non-crystalline P$_{0.13}$Te$_{0.72}$S$_{0.15}$; ML-r²SCAN+rVV10 (remark: a learned potential made the glass); formation energy 0.12 eV/atom
NiAuF (Cmc2$_{1}$, No. 36); ML-r2SCAN; bulk modulus 80 GPa